Surrogate-model predictions for real and hypothetical materials (not simulated directly)

## chromium boride CrB [R-3m], B diffusion via vacancies, path: the easiest
ML-r2SCAN on a learned potential's paths results
migration energy barrier: 0.98 eV

## In0.8125Ga0.1875As0.875Sb0.125/In0.3125Al0.25Ga0.4375As on GaP(001)
ML-HSE06 + SOC results
remark: this method failed a lab check
valence band offset ΔE_v (positive if lower in In0.3125Al0.25Ga0.4375As): 0.51 eV

## strontium zinc oxide SrZnO2 [Pnma], La substituting for Sr (La_Sr)
ML-HSE results
remark: further charges may be stable
ε(0/+1) − E_v: 3.87 eV

## Al2SbTe [P-6m2]
ML-r2SCAN, quasi-harmonic to first order results
direction-averaged linear expansion coefficient α_L(300 K) computed with the r2SCAN functional: 8.1 ppm/K

## orthorhombic BaTiO3(100)/LiAlSi(100) stack
ML-r2SCAN+rVV10 results
remark: this method failed a lab check
separation work: 1.78 J/m²

## Y2SbO5 [P21/m], temperature: 300
ML-r²SCAN results
isotopically pure average lattice thermal conductivity at 300 K (r2SCAN, BTE): 3.10 W/mK

## Ba3Mn5Pd2F30 [Cm]
ML-r2SCAN+U results
formation energy: -2.77 eV atom⁻¹

## melt-quenched amorphous Zn-Ga-Al-O (cation ratio Zn:Ga:Al = 53:41:6)
ML-r2SCAN with HSE06's shift results
remark: a learned potential made the glass; this method failed a lab check
predicted E_Tauc: 2.81 eV